Surrogate-model predictions for real and hypothetical materials (not calculations):

| Crystal | Symmetry | System | Method | Result |
|---|---|---|---|---|
| TaIn6Rh12Se12(100) slab | P2_1/m | - | an ML model of the study of adsorption in HSE06 (starting from r²SCAN+rVV10's structures) | adsorption energy of C by HSE06 3.39 eV |
| Co7Fe3(101) slab | P4/mmm | - | ML-r²SCAN | adsorption energy of O by r2SCAN -0.83 eV |
| Sr3Pd2Al3 | Cmcm | (151) surface | an ML model of the study of adsorption in HSE06+D4 (starting from r²SCAN's structures) | adsorption energy of O by HSE06+D4 -2.55 eV |
| ZrHf3O(100) slab | Pm-3m | - | ML-RPBE | adsorption energy of H by RPBE -0.68 eV |
| ScMnSi2 | Pbam | (001) surface | an ML model of the study of adsorption in HSE06 (starting from r²SCAN+rVV10's structures) | adsorption energy of O by HSE06 -2.13 eV |
| TiC(110) slab | Fm-3m | - | an ML model of the study of adsorption in HSE06 (starting from r²SCAN's structures) | adsorption energy of H by HSE06 -1.10 eV |
| Mg2La5Te5(10-11) slab | P-3m1 | - | an ML model of the study of adsorption in HSE06 (starting from r²SCAN's structures) | adsorption energy of OH by HSE06 -2.11 eV |
| In2Si2O7 | C2/c | (11-1) surface | ML-RPBE | adsorption energy of CO by RPBE -0.56 eV |